Machine-learning estimates, not calculations

estimated r2SCAN+rVV10 gives F-43m ZnS(110) deposited on Pnma GdGaO3(001) an interfacial work of separation of 1.4 J/m². estimated r2SCAN+rVV10 gives I41/amd Mo2N(001) deposited on I4/mmm NbGa3(001) an interfacial work of separation of 3.2 J/m².